Neural-network predictions for known or invented materials (not simulated directly)

Calculations on single-layer GaSe contacted by ZrC (100) with ML-r2SCAN+rVV10 yield a Wad (unrelaxed) of 0.48 J/m².
Calculations on Li4GeZrO6 (C2) with ML-r2SCAN meta-GGA yield an effective mass (holes) of 2.55 m_0.
With ML-r2SCAN meta-GGA, we obtain for Ge and Cu on each other's sites in La3Cu4Ge4 (Immm) (charge: 0) a swap energy ΔE_swap for two nearby atoms of 0.79 eV.
Calculations on Mg3CaGe2S6 (P-3m1, #164) with ML-HSE06+D3 yield an estimated band-gap energy of 2.04 eV.